formula  theory  result
InP/GaAs1−xSbx (x = 0.5) heterostructure, strained to GaAs0.4375Sb0.5625 (110)  ML-HSE06+SOC  estimated bandgap of GaAs0.5Sb0.5 0.67 eV
Cd0.25Mg0.75S0.0625Te0.9375/CdTe heterostructure, strained to CdTe (110)  ML-HSE06+SOC  estimated bandgap of CdTe 1.27 eV
Hg0.375Zn0.625S0.625Se0.375/ZnSe heterostructure, strained to In0.625Ga0.375P (001)  ML-HSE06+SOC  estimated bandgap of ZnSe 2.29 eV
In0.25Al0.125Ga0.625As/InP heterostructure, strained to GaP (001)  ML-HSE06+SOC  estimated bandgap of InP 1.22 eV
GaSb/In0.1875Al0.8125As0.25Sb0.75 heterostructure, strained to In0.875Ga0.125As (001)  ML-HSE06+SOC  estimated bandgap of In0.1875Al0.8125As0.25Sb0.75 1.41 eV
Si1−xGex (x = 0.09375)/Si1−xGex (x = 0.3125) heterostructure, strained to In0.25Ga0.75As (001)  ML-HSE06+SOC  estimated bandgap of Si0.6875Ge0.3125 0.538 eV
GaAs1−xPx (x = 0.25)/AlAs heterostructure, strained to InP (001)  ML-HSE06+SOC  estimated bandgap of AlAs 1.66 eV
In0.125Al0.6875Ga0.1875N/AlxGa1−xN (x = 0.5625) heterostructure, strained to GaN (0001)  ML-HSE06+SOC  estimated bandgap of Al0.5625Ga0.4375N 4.21 eV
AlSb/In0.25Al0.75As0.375Sb0.625 heterostructure, strained to In0.875Al0.125As (001)  ML-HSE06+SOC  estimated bandgap of In0.25Al0.75As0.375Sb0.625 1.45 eV
AlxGa1−xAs (x = 0.625)/Al0.0625Ga0.9375As0.5P0.5 heterostructure, strained to GaP (110)  ML-HSE06+SOC  estimated bandgap of Al0.0625Ga0.9375As0.5P0.5 1.67 eV
ZnS0.5625Te0.4375/In0.3125Ga0.6875P on GaAs(110)  ML-HSE06+SOC  estimated bandgap of In0.3125Ga0.6875P 1.91 eV
Si0.3125Ge0.6875/Ge on Si0.75Ge0.25(001)  ML-HSE06+SOC  estimated bandgap of Ge 0.560 eV
Hg0.0625Zn0.5Cd0.4375Se/InxGa1−xAs (x = 0.1875) heterostructure, strained to GaAs (110)  ML-HSE06+SOC  estimated bandgap of In0.1875Ga0.8125As 1.05 eV
AlP/In0.125Al0.875P0.6875Sb0.3125 on ZnSe0.9375Te0.0625(110)  ML-HSE06+SOC  estimated bandgap of In0.125Al0.875P0.6875Sb0.3125 1.36 eV
GaSb/AlAs1−xSbx (x = 0.4375) heterostructure, strained to In0.1875Al0.8125Sb (001)  ML-HSE06+SOC  estimated bandgap of AlAs0.5625Sb0.4375 0.89 eV
AlxGa1−xSb (x = 0.75)/In0.4375Al0.5625As0.25Sb0.75 heterostructure, strained to InP (110)  ML-HSE06+SOC  estimated bandgap of In0.4375Al0.5625As0.25Sb0.75 0.85 eV
In0.75Ga0.25As/Al0.6875Ga0.3125As0.25Sb0.75 on In0.625Al0.375As(001)  ML-HSE06+SOC  estimated bandgap of Al0.6875Ga0.3125As0.25Sb0.75 1.31 eV
InxGa1−xAs (x = 0.125)/Ge1−xSnx (x = 0.125) heterostructure, strained to GaAs (001)  ML-HSE06+SOC  estimated bandgap of Ge0.875Sn0.125 0.300 eV
Hg0.4375Zn0.5625Te/CdTe on CdTe(001)  ML-HSE06+SOC  estimated bandgap of CdTe 1.26 eV
Al0.25Ga0.75As0.375P0.625/In0.625Al0.3125Ga0.0625P heterostructure, strained to GaAs (001)  ML-HSE06+SOC  estimated bandgap of In0.625Al0.3125Ga0.0625P 2.17 eV
Al0.75Ga0.25As0.5625Sb0.4375/AlSb heterostructure, strained to In0.25Ga0.75Sb (001)  ML-HSE06+SOC  estimated bandgap of AlSb 1.44 eV
In0.1875Al0.8125As/InAs0.25P0.75 on InP(110)  ML-HSE06+SOC  estimated bandgap of InAs0.25P0.75 1.10 eV
In0.1875Ga0.8125As0.3125Sb0.6875/In0.4375Al0.5625As0.5625Sb0.4375 heterostructure, strained to InAs (110)  ML-HSE06+SOC  estimated bandgap of In0.4375Al0.5625As0.5625Sb0.4375 1.08 eV
HgxZn1−xTe (x = 0.625)/CdTe heterostructure, strained to CdTe (110)  ML-HSE06+SOC  estimated bandgap of CdTe 1.28 eV